Calculated results with some random noise added

HfO2 [Pca21], interstitial Si atom [0], polar orthorhombic; approximate HSE06; migration barrier (along [0 0 1]): 1 eV